Surrogate-model predictions

Nb₂B₃(010) (Cmcm) with an IrGe(101) (Pnma) overlayer / ML-predicted r²SCAN+rVV10 / interface separation energy: 4.26 J/m²
Pb(001)–Ta₂B(101) interface / ML-predicted r²SCAN+rVV10 (remark: this method has passed no lab check, and failed one on pairs that react) / work of interfacial separation per unit area: 2.22 J/m²
YSi(111) (Cmcm) with an YGe(001) (Cmcm) overlayer / ML-predicted r²SCAN+rVV10 / interface separation energy: 1.75 J/m²
Im-3m W(100) on F-43m SiC(110) / ML-predicted r²SCAN+rVV10 (remark: this method failed a lab check: work of separation) / interface separation energy: 4.5 J/m²
I-42d AgInTe2(001) on Pm-3m KZnF3(100) / ML-predicted r²SCAN+rVV10 / interface separation energy: 0.28 J/m²
OsAl₂(001) (I4/mmm) with a DyH₂(111) (Fm-3m) overlayer / ML-predicted r²SCAN+rVV10 (remark: this method failed a lab check: work of separation) / interface separation energy: 1.95 J/m²
Zr(0001) (P6₃/mmc) with a NiGe(001) (Pnma) overlayer / ML-predicted r²SCAN+rVV10 / interface separation energy: 4.17 J/m²
Ni₃Sn₄(100) (C2/m) with a FeNi₃(100) (Pm-3m) overlayer / ML-predicted r²SCAN+rVV10 / interface separation energy: 3.42 J/m²
HfS₂(0001) (P-3m1) with a DyH₂(111) (Fm-3m) overlayer / ML-predicted r²SCAN+rVV10 (remark: this method failed a lab check: work of separation) / interface separation energy: 1.49 J/m²
I41/amd Sn(101) on Pnma LaRhO3(001) / ML-predicted r²SCAN+rVV10 (remark: this method failed a lab check: work of separation) / interface separation energy: 1.82 J/m²
SnSe(010) (Cmcm) with a VP(10-10) (P6₃/mmc) overlayer / ML-predicted r²SCAN+rVV10 (remark: this method failed a lab check: work of separation) / interface separation energy: 0.51 J/m²
Rh(001)–Ni₂Si(100) interface / ML-predicted r²SCAN+rVV10 (remark: this method has passed no lab check, and failed one on pairs that react) / work of interfacial separation per unit area: 4.39 J/m²
Pm-3m SmRh(111) on P4/nmm NaMgAs(101) / ML-predicted r²SCAN+rVV10 (remark: this method failed a lab check: work of separation) / interface separation energy: 1.46 J/m²
P63/mmc Ta2GaC(0001) on P4/nmm PbBrF(001) / ML-predicted r²SCAN+rVV10 (remark: this method failed a lab check: work of separation) / interface separation energy: 1.09 J/m²
NiS(11-20) (R3m) with a ScPt(110) (Pm-3m) overlayer / ML-predicted r²SCAN+rVV10 / interface separation energy: 2.22 J/m²
Pt₃Te₄(0001) (R-3m) with a Na(111) (Im-3m) overlayer / ML-predicted r²SCAN+rVV10 / interface separation energy: 0.92 J/m²
Ce(111)–TaN-terminated Ta₂N(10−11) interface / ML-predicted r²SCAN+rVV10 (remark: this method has passed no lab check, and failed one on pairs that react) / work of interfacial separation per unit area: 3.08 J/m²
PdSb₂(110) (Pa-3) with a NiAl(110) (Pm-3m) overlayer / ML-predicted r²SCAN+rVV10 / interface separation energy: 1.91 J/m²
I4/mcm Zr2Si(001) on P21/m Ta2Se3(10-1) / ML-predicted r²SCAN+rVV10 / interface separation energy: 2.13 J/m²
Bi₄Se₃(0001) (R-3m) with a WN(10-10) (P-6m2) overlayer / ML-predicted r²SCAN+rVV10 / interface separation energy: 0.53 J/m²
W₅Si₃(110) (I4/mcm) with a Co₂MnAl(110) (Fm-3m) overlayer / ML-predicted r²SCAN+rVV10 / interface separation energy: 4.37 J/m²
BiS₂(110) (C2/m) with a ScS(100) (Fm-3m) overlayer / ML-predicted r²SCAN+rVV10 (remark: this method failed a lab check: work of separation) / interface separation energy: 1.02 J/m²
Y₅Ge₃(10-10) (P6₃/mcm) with a Ti₄O₅(100) (I4/m) overlayer / ML-predicted r²SCAN+rVV10 / interface separation energy: 2.46 J/m²
Ca₄Bi₂O(001) (I4/mmm) with an YOF(0001) (R-3m) overlayer / ML-predicted r²SCAN+rVV10 / interface separation energy: 0.41 J/m²
BaBiO₃(001) (C2/m) with a WS₂(0001) (P6₃/mmc) overlayer / ML-predicted r²SCAN+rVV10 / interface separation energy: 0.29 J/m²
SiO₂(101) (I-42d) with a Co(100) (Fm-3m) overlayer / ML-predicted r²SCAN+rVV10 (remark: this method failed a lab check: work of separation) / interface separation energy: 1.92 J/m²
OsP₂(010) (Pnnm) with a Tl₂O(0001) (R-3m) overlayer / ML-predicted r²SCAN+rVV10 / interface separation energy: 0.65 J/m²
Be(0001)–Y₂SiO₅(001) interface / ML-predicted r²SCAN+rVV10 (remark: this method failed a lab check: a work of adhesion's change between two substrates) / work of interfacial separation per unit area: 1.09 J/m²
Pnma Co2Si(100) on F-43m LiZnN(110) / ML-predicted r²SCAN+rVV10 (remark: this method failed a lab check: work of separation) / interface separation energy: 3.02 J/m²
YAg(100) (Pm-3m) with a MnSb(10-10) (P6₃/mmc) overlayer / ML-predicted r²SCAN+rVV10 / interface separation energy: 2.34 J/m²
F-43m AlAs(110) on R-3 CaSnO3(01-12) / ML-predicted r²SCAN+rVV10 / interface separation energy: 1.64 J/m²
Pt₃Ge₂(100) (Pnma) with a TaAs(103) (I4₁md) overlayer / ML-predicted r²SCAN+rVV10 / interface separation energy: 2.44 J/m²